Ca5Te6Zn [I4/mcm] by ML-r2SCAN+rVV10 => estimated bandgap energy 1.14 eV
2L-NbReSe4 by ML-r2SCAN+rVV10 (remark: this method failed a lab check) => reversible work of separation per unit interface area 0.354 J/m2
BaO24Ti4V6 [R-3], neutral O vacancy (Vac_O), oxygen-rich environment by ML-r2SCAN+U => formation energy 3.83 eV
Cr2CsO8Rh [C2/m] by ML-DFT-r2SCAN => hole mass 2.66 m_e
O7Pr2Si2 [P21/c] by ML-DFT-HSE06 (remark: 4f levels left out) => estimated bandgap energy 6.64 eV
AsCu6Sn [Pmm2] by ML-DFT-r2SCAN => shear modulus 41.2 GPa
aluminum arsenide (110) covered by MoIr3 by ML-r2SCAN with HSE06 band edges (remark: this method failed a lab check) => n-type SBH 0.73 eV
BiCa2Cu2 [Immm] by ML-DFT-r2SCAN => plasma frequency ωp 3.97 eV
LaNb2Ru3V3 [P-31m] by ML-DFT-r2SCAN => estimated bandgap energy 0.00 eV
amorphous silicon titanium strontium yttrium oxynitride (Si0.38Ti0.34Sr0.17Y0.11O1.62N0.103) by an ML model of a learned potential => mass per unit volume 3.68 g/cm3
Cl2Ga [Pnna] by ML-r2SCAN+rVV10 (remark: without LO-TO splitting) => maximum zone-center phonon frequency (no LO-TO splitting) 385 cm⁻¹
FLu3O12Se4 [P63] by ML-DFT-r2SCAN => estimated bandgap energy 4.93 eV
Al4InS7 [Pmn21] by ML-DFT-r2SCAN => shear modulus 15.7 GPa
As2EuFe2Mn2P2 [P63/mmc] by ML-DFT-r2SCAN => bulk modulus B 71 GPa
amorphous silicon yttrium oxynitride (Si0.93Y0.07O1.024N0.627) by an ML model of a learned potential => mass per unit volume 2.80 g/cm3
Ba2IrO4 [P4/mmm], (101) surface by ML-DFT-r2SCAN => E_vac − E_VBM 3.12 eV
BSe [P-42m] by ML-optB86b-vdW => E_form -0.10 eV per atom
aluminum nitride (000-1) covered by Ti3Au by ML-r2SCAN with HSE06 band edges (remark: this method failed a lab check) => n-type SBH 1.30 eV
a-Al0.48Ti0.29Hf0.23O1.76 by ML-r2SCAN with HSE06's shift (remark: a learned potential made the glass; this method failed a lab check) => estimated Tauc gap 4.33 eV
In0.1875Ga0.8125As0.6875Sb0.3125/AlAsSb (Sb fraction 0.5625), (001) orientation, at the in-plane lattice constant of GaSb by ML-HSE06 with spin–orbit coupling (remark: this method failed a lab check) => ΔEc (AlAs0.4375Sb0.5625 relative to In0.1875Ga0.8125As0.6875Sb0.3125) 0.82 eV
tantalum(110)–lanthanum indate (010) interface by ML-r2SCAN+rVV10 (remark: this method failed a lab check) => interfacial cleavage energy 3.58 J/m2
lead(111)–graphite-structured carbon(0001) interface by ML-r2SCAN+rVV10 (remark: this method failed a lab check) => interfacial cleavage energy 0.37 J/m2
LaTa2V3 [R-3m] by ML-DFT-r2SCAN => plasma frequency ωp 2.94 eV
crystalline tantalum on a-HfSiO4 by ML-DFT-r2SCAN (remark: a learned potential made the glass) => unrelaxed interfacial separation energy per unit area 2.56 J/m2
LaBiGd2O6 [P21/c] by ML-DFT-r2SCAN => hole mass 1.52 m_e
tantalum(110)/monolayer tin selenide junction by ML-r2SCAN+rVV10 with HSE06 band edges (remark: this method failed a lab check) => n-type SBH 0.81 eV
cobalt monosilicide (110) (P213)/ruthenium diantimonide (010) (Pnnm), fit 3 by ML-r2SCAN+rVV10 with HSE06 band edges (remark: this method failed a lab check) => n-type SBH -0.13 eV
Ge3Si [P-4m2], substitutional Ni impurity at the Si site (NiSi) by ML-r2SCAN with HSE06 band edges (remark: further charges may be stable) => (0/-) acceptor level above the valence band 0.35 eV
Ca(001) on KCl(001) (rock salt structure) by ML-r2SCAN+rVV10 (remark: this method failed a lab check) => interfacial cleavage energy 0.20 J/m2
Br6In2K3Tl [C2/m], H interstitial (H_i) by an ML model of the study of a defect (r2SCAN+rVV10, against HSE06's band edges) (remark: further charges may be stable) => formation energy of the defect with the Fermi level at mid-gap, under growth conditions that favour it 1.85 eV
Fe7InN2 [Fm-3m] by ML-DFT-r2SCAN => estimated bandgap energy 0.00 eV
Al3As8IrNi4Tb4 [P4/nmm], (111) surface by ML-DFT-r2SCAN => WF 4.16 eV